Neural-network predictions for real and hypothetical materials (not calculations)

1. monoclinic CaCd2SSe2 in P2_1/c: ML-HSE06 predicted band-gap energy 2.4 eV